Machine-learning estimates, not calculations

We ran surrogate HSE06 on As substituting for Ge adjacent to O at a site normally held by Ge in diamond-cubic Ge [Fd-3m] and found that its binding energy evaluated at the conduction band's bottom is 1.42 eV.
When Sn on Si's site next to interstitial vanadium (V, which isn't a vacancy) in diamond cubic Si [Fd-3m] is calculated with ML-DFT-HSE06, the binding energy (positive if they attract) (between neutral defects) is 0.12 eV.
When the Ge_Hf-N_O complex in Hf0.5Zr0.5O2 in hafnia's polar orthorhombic form, with Hf and Zr in alternate (001) planes is calculated with ML-HSE06, the pair binding energy for a Fermi level at the conduction band's bottom is -0.36 eV.
When Ca on Si's site next to a vacancy of Si in beta-Si3N4 is calculated with ML-estimated HSE06, the reaction energy gain for Ca_Si(-1) + v_Si(-2) → Ca_Si–v_Si(-3) is 0.96 eV.
When a magnesium atom occupying a silicon site paired with phosphorus on the silicon site in HfSiO4 [I41/amd] is calculated with ML-predicted HSE06, the stabilization energy of the pair in Mg_Si(-2) + P_Si(-1) → Mg_Si–P_Si(-3) is -0.29 eV.
We ran surrogate HSE06 on the Y_Si-F_i complex in α-quartz SiO2 and found that its E_B (neutral) is 1.78 eV.
We ran ML-estimated HSE06 on substitutional Zr on the Hf site directly beside the Se-on-O substitution in monoclinic HfO2 and found that its binding energy (positive if they attract) (Se_O(+2) + Zr_Hf(0) → Se_O–Zr_Hf(+2)) is 0.07 eV.
We ran ML-HSE06 on Ca on Zr's site next to P on Si's site in zircon-type ZrSiO4 and found that its pair binding energy (Ca_Zr(-2) + P_Si(+1) → Ca_Zr–P_Si(-1)) is 0.89 eV.
We ran ML-estimated HSE06 on Sb substituting for In as a nearest neighbour of the Sn_Ga substitutional defect in InGaZnO4 [P2/m] (an ordered alloy) and found that its reaction energy gain for Sb_In(+2) + Sn_Ga(+1) → Sb_In–Sn_Ga(+3) is -0.62 eV.
When substitutional In on the Si sublattice paired with N replacing a Si atom in 4H-SiC is calculated with estimated HSE06, the binding energy for In_Si(-1) + N_Si(+1) → In_Si–N_Si(0) is 0.96 eV.
We ran ML-HSE06 on the Ba_Ge-La_Ge pair in quartz-type GeO2 and found that its equilibrium binding energy at the host's own trapped hole's level is -3.97 eV.
We ran ML-HSE06 on the V_Ga-O_i pair in wurtzite GaN and found that its pair binding energy for a Fermi level at the valence band's top is 2.55 eV.
We ran surrogate HSE06 on a complex of S at a site normally held by P and the C_In substitutional defect at nearest-neighbour separation in cubic InP [F-43m] and found that its pair binding energy for a Fermi level at the valence band's top is -0.12 eV.
When magnesium on the aluminum site next to an iron atom at an interstitial site in wurtzite AlN is calculated with ML-HSE06, the pair binding energy (Mg_Al(0) + Fe_i(+2) → Mg_Al–Fe_i(+2)) is 1.51 eV.
We ran ML-HSE06 on the 1NN complex of K at a site normally held by Sn with interstitial C in rutile SnO2 [P42/mnm] and found that its binding energy associated with K_Sn(-1) + C_i(+4) → K_Sn–C_i(+3) is 3.48 eV.
When the Ge_C-Fe_i pair in C [Fd-3m] is calculated with estimated HSE06, the binding energy (positive if they attract) (Ge_C(0) + Fe_i(+2) → Ge_C–Fe_i(+2)) is 0.37 eV.
We ran estimated HSE06 on a nearest-neighbor pair of substitutional Si on the O sublattice and S in place of one O atom in β-Ga2O3 [C2/m] and found that its binding energy for S_O(0) + Si_O(+4) → S_O–Si_O(+4) is 0.05 eV.
When Se on the O site paired with a F interstitial in bixbyite In2O3 [Ia-3] is calculated with ML-predicted HSE06, the binding energy of the +1 complex is 1.29 eV.
When a nearest-neighbor pair of a Cr atom at an interstitial site and B replacing a Zr atom in monoclinic ZrO2 is calculated with estimated HSE06, the defect-pair binding energy for B_Zr(-1) + Cr_i(+2) → B_Zr–Cr_i(+1) is 1.99 eV.
When a single Re atom replacing W adjacent to one Si atom in place of a host W atom in 2H-WSe2 [P63/mmc] is calculated with estimated HSE06, the neutral complex dissociation energy is 1.02 eV.
When a complex of Al replacing a Ge atom and a C atom at an interstitial site in SiGe, ordered as zinc blende (the real alloy is random) is calculated with surrogate HSE06, the charge-conserving binding energy for Al_Ge(-1) + C_i(+1) + h⁺ → Al_Ge–C_i(+1) is 1.02 eV.
We ran ML-estimated HSE06 on the nearest-neighbour configuration of Mg substituting for Mo and an extra H atom between lattice sites in molybdenite (MoS2) [P63/mmc] and found that its binding energy in the neutral charge state is 1.78 eV.
When a complex of a C_N substitution and interstitial lithium in bulk hexagonal BN is calculated with surrogate HSE06, the binding energy (positive if they attract) (C_N(0) + Li_i(+1) → C_N–Li_i(+1)) is 0.22 eV.
When Be on Zn's site next to Y on Zn's site in wurtzite ZnO [P63mc] is calculated with estimated HSE06, the binding energy of the neutral pair is 0.2 eV.